Calculated results with some random noise added

We ran approximate HSE on the boron-aluminum pair (B_Si–Al_Si) in 3C-CSi (remark: Al_Si(0) may not be converged) and found that its pair binding energy for EF at the VBM (energy released on pairing) is 0.42 eV.
We ran approximate HSE on the vacancy-sodium pair (v_Cd–Na_Cd) in sphalerite-type CdTe and found that its pair binding energy for neutral defects (energy released on pairing) is 0.31 eV.
We ran approximate HSE on Ga on Si's site next to Zn on Si's site in diamond cubic Si (space group Fd-3m) and found that its pair binding energy for neutral defects (energy released on pairing) is 1.46 eV.
When the scandium-magnesium pair (Sc_Hf–Mg_Hf) in ferroelectric orthorhombic HfO2 is calculated with approximate HSE, the pair binding energy for Mg_Hf′′ + Sc_Hf′ → (Mg_Hf-Sc_Hf)′′′ (energy released on pairing) is -0.41 eV.
We ran approximate HSE on the vacancy-sulfur pair (v_P–S_P) in cubic GaP (remark: S_P–v_P(-1) can rearrange into a lower defect; the host may rearrange around S_P–v_P(-1); S_P–v_P can rearrange into a lower defect; v_P can rearrange into a lower defect) and found that its pair binding energy for S_P^• + v_P′′ → (S_P-v_P)′ (energy released on pairing) is 1.15 eV.
When the vacancy-niobium pair (v_O–Nb_Sn) in cassiterite (O2Sn) is calculated with approximate HSE, the pair binding energy for Nb_Sn^• + v_O^•• → (Nb_Sn-v_O)^••• (energy released on pairing) is -0.83 eV.
When the hydrogen-vacancy pair (H_i–v_S) in 2H-S2W is calculated with approximate HSE, the pair binding energy for EF at midgap (energy released on pairing) is 1.65 eV.
When the vacancy-zirconium pair (v_O–Zr_Ga) in beta-Ga2O3 (space group C2/m) is calculated with approximate HSE (remark: Zr_Ga–v_O(+3) has rearranged away from the named sites), the pair binding energy for Zr_Ga^• + v_O^•• → (Zr_Ga-v_O)^••• (energy released on pairing) is -0.84 eV.
When B on Si's site next to a vacancy of N in Si2N2O (space group Cmc21) is calculated with approximate HSE (remark: B_Si–v_N(+2) can rearrange into a lower defect; B_Si–v_N can rearrange into a lower defect; v_N can rearrange into a lower defect), the pair binding energy for B_Si^• + v_N^• → (B_Si-v_N)^•• (energy released on pairing) is 3.89 eV.
We ran approximate HSE on the hydrogen-carbon pair (H_i–C_N) in c-BN and found that its pair binding energy for neutral defects (energy released on pairing) is 4.8 eV.
We ran approximate HSE on the hydrogen-hydrogen pair (H_i–H_i) in alpha-CaF2 and found that its pair binding energy for H_i′ + H_i′ → (H_i-H_i)′′ (energy released on pairing) is -0.33 eV.
When the oxygen-oxygen pair (O_C–O_C) in C (space group Fd-3m) is calculated with approximate HSE, the pair binding energy for O_C^× + O_C^• → (O_C-O_C)^• (energy released on pairing) is 5 eV.